Machine-learning estimates, not calculations

Formula; Symmetry; Case; Functional; Remark; Result
c-indium(III) oxide; -; calcium–vacancy defect pair (CaIn–VIn); ML-estimated HSE06; shallow levels aren't counted; transition level ε(2+/+) measured from the VBM 0.38 eV
3C-silicon carbide; No. 216; carbon–germanium defect pair (CSi–GeSi); estimated HSE06; -; association energy (energy released on pairing) for C(Si)× + Ge(Si)× -> (C(Si)-Ge(Si))× 0.02 eV
diamond cubic silicon; -; silver–phosphorus defect pair (AgSi–PSi); ML-estimated HSE06; -; association energy (energy released on pairing) for EF at midgap 0.94 eV
zinc blende gallium arsenide; No. 216; defect pair of an oxygen interstitial defect and a vanadium interstitial defect; ML-HSE06; -; association energy (energy released on pairing) for EF at the VBM 0.38 eV
BeO; P63mc; I migration by the interstitial mechanism, wurtzite, charge +3; ML-HSE06; -; migration barrier 2.77 eV
hafnia; No. 14; diffusion of the C(O)-V(O) complex, monoclinic, q=-2; ML-estimated r2SCAN; -; migration barrier 3.25 eV
wurtzite gallium nitride; No. 186; vacancy–beryllium defect pair (V(Ga)–Beᵢ); estimated HSE06; shallow levels aren't counted; transition level ε(+/0) measured from the VBM 0.61 eV
baddeleyite (zirconium dioxide); -; barium–indium defect pair (BaZr–InZr); ML-predicted HSE06; shallow levels aren't counted; transition level ε(−/3−) measured down from the CBM 3.16 eV
hafnium silicate; No. 141; aluminum–arsenic defect pair (AlHf–AsO); surrogate HSE06; -; association energy (energy released on pairing) for neutral defects 3.37 eV
zinc blende cadmium telluride; -; iron–chromium defect pair (Fe(Cd)–Crᵢ); surrogate HSE06; shallow levels aren't counted; transition level ε(+/0) measured from the VBM 0.98 eV
titanium dioxide; No. 141; interstitial tin (Snᵢ) diffusion, anatase, q=0; ML-estimated HSE06; -; migration barrier 1.06 eV
wurtzite zinc oxide; No. 186; hafnium–vacancy defect pair (HfZn–VZn); ML-HSE06; shallow levels aren't counted; transition level ε(+/0) measured from the VBM 0.4 eV
aluminum arsenide; No. 216; interstitial molybdenum (Moᵢ) diffusion, zinc-blende, q=+2; surrogate r2SCAN; -; migration barrier 1.36 eV
alpha-quartz silica; -; gallium–magnesium defect pair (GaO–MgSi); estimated HSE06; -; association energy (energy released on pairing) for Ga(O)•• + Mg(Si)× -> (Ga(O)-Mg(Si))•• 7.4 eV
rutile GeO2; P42/mnm; Ag on Ge's site next to As on O's site; ML-estimated HSE06; shallow levels aren't counted; transition level ε(5+/4+) measured from the VBM 0.3 eV
ordered Si₀.₅Ge₀.₅; No. 216; interstitial cobalt (Coᵢ) diffusion, ordered zinc-blende, q=+3; ML-estimated r2SCAN; -; migration barrier 0.99 eV
monoclinic gallium(III) oxide; -; lanthanum–lithium defect pair (LaGa–LiGa); ML-predicted HSE06; -; association energy (energy released on pairing) for La(Ga)× + Li(Ga)′′ -> (La(Ga)-Li(Ga))′′ 0.31 eV
theta-aluminum oxide; No. 12; lithium–vacancy defect pair (LiAl–VAl); ML-predicted HSE06; shallow levels aren't counted; transition level ε(0/−) measured from the VBM 1.31 eV
BAs; F-43m; Hf migration by the interstitial mechanism, zinc-blende, charge +1; estimated HSE06; -; migration barrier 2.96 eV
CaF2; Fm-3m; N on F's site next to Se on F's site; surrogate HSE06; -; association energy (energy released on pairing) for N(F)× + Se(F)• -> (N(F)-Se(F))• 3.17 eV
scandia; No. 206; interstitial iron (Feᵢ) diffusion, bixbyite, q=+3; ML-predicted r2SCAN; -; migration barrier 1.46 eV
rhombohedral LAO; No. 167; nitrogen–zinc defect pair (NO–ZnLa); surrogate HSE06; shallow levels aren't counted; transition level ε(5+/4+) measured from the VBM 0.09 eV
sphalerite zinc selenide; -; phosphorus–beryllium defect pair (P(Zn)–Beᵢ); surrogate HSE06; -; association energy (energy released on pairing) for P(Zn)• + Beᵢ•• -> (P(Zn)-Beᵢ)••• -0.43 eV
wurtzite AlN; P63mc; interstitial O next to interstitial vanadium (V, which isn't a vacancy); ML-estimated HSE06; shallow levels aren't counted; transition level ε(−/2−) measured from the VBM 5.33 eV